Crystal	Space group	Method	Average speed of sound [km s⁻¹]
Ba4YInGa5Co2	I4/mmm	ML-r2SCAN	2.2
CuCrTh2KSe5	P321	ML-r2SCAN+rVV10	2.1
InRhZn4	P4/mmm	ML-r2SCAN	2.2
MnTiSc6Li2S13	Imm2	ML-r2SCAN	3.8
SnNiLi2	Fm-3m	ML-r2SCAN	2.9
ordered Ca0.5Sr0.5Mg	Fm-3m	ML-r2SCAN	2.8
SnMg2Ge2	P4/mbm	ML-r2SCAN	2.0
WTi3	Pm-3n	ML-r2SCAN	2.0
TaCaSbO6	P3m1	ML-r2SCAN	3.3
CsCdCl3	Pnma	ML-r2SCAN+rVV10	1.9
Cr6N5	R-3	ML-r2SCAN	5.5
Au4Zn3Sc4Yb	I4/m	ML-r2SCAN	1.9
CaTiP2O8	P2_1/m	ML-r2SCAN	4.1
Co2Al4Li4SiO12	C2/c	ML-r2SCAN	5.7
SrBa2GeN2	P-3m1	ML-r2SCAN+rVV10	2.2
SiMgIn	P4/mmm	ML-r2SCAN	2.5
Ti5PdSc6	Cmmm	ML-r2SCAN	3.3
RuBr3	Cmcm	ML-r2SCAN+rVV10	1.7
AlVSc	P6_3/mmc	ML-r2SCAN	4.6
Hf4AlN2	Cmcm	ML-r2SCAN	3.4
Ba4P3	I-43d	ML-r2SCAN+rVV10	2.1
K2LiN3H6	P4_2/m	ML-r2SCAN	3.0
AlInLiSbN4	Pc	ML-r2SCAN+rVV10	4.1
Cs2Am(AsO4)2	I41/amd	ML-r2SCAN	2.2